Predictions of a model fitted to DFT for known or invented materials (not simulated directly).

- P21/m HfSe3(001) on R-3m RbLaO2(10-14): ML-r2SCAN+rVV10 (remark: this method failed a lab check) work per unit area to separate the interface into two free surfaces 0.38 J m-2
- Pm-3m ThTe(110) on Pm-3n W(100): ML-r2SCAN+rVV10 (remark: this method failed a lab check) work per unit area to separate the interface into two free surfaces 3.12 J m-2
- film of Fe₄N(100) on ZnSnF₆(01-12): ML-r2SCAN+rVV10 (remark: this method failed a lab check) work per unit area to separate the interface into two free surfaces 1.49 J m-2
- film of MgSe(100) on PtSn(10-10): ML-r2SCAN+rVV10 (remark: this method failed a lab check) work per unit area to separate the interface into two free surfaces 0.61 J m-2
- film of YSb(100) on MgTe₂O₅(010), coincidence cell 2: ML-r2SCAN+rVV10 (remark: this method failed a lab check) work per unit area to separate the interface into two free surfaces 0.82 J m-2
- film of Fe(100) on InBO₃(10-14): ML-r2SCAN+rVV10 (remark: this method failed a lab check) work per unit area to separate the interface into two free surfaces 1.61 J m-2
- Cmc21 Ca3Ti2O7(110) on P63mc CdSe(10-10), fit 3: ML-r2SCAN+rVV10 (remark: this method failed a lab check) work per unit area to separate the interface into two free surfaces 0.62 J m-2
- Fm-3m SrO(100) on I41/amd CaCrO4(101): ML-r2SCAN+rVV10 (remark: this method failed a lab check) work per unit area to separate the interface into two free surfaces 0.75 J m-2